Machine-learning estimates, not calculations

estimated r²SCAN+rVV10 gives the Cmcm ScGe(001)/I4/mmm RbAgO(110) interface (remark: this method failed a lab check: work of separation) a work of separation per unit area of 1.32 J/m^2. estimated r²SCAN+rVV10 predicts that P63/mmc AuSn(10-10) on Pca21 CoAsS(120) (remark: this method failed a lab check: work of separation) has a work of separation per unit area of 1.31 J/m^2. estimated r²SCAN+rVV10 gives Fm-3m YH2(111) on Pnnm Pd2B(010) a work of separation per unit area of 2.27 J/m^2. estimated r²SCAN+rVV10 gives the P6_3/mmc Hf2S(0001)/P6_3/mmc K3Bi(10-10) interface (remark: this method failed a lab check: work of separation) a work of separation per unit area of 0.86 J/m^2.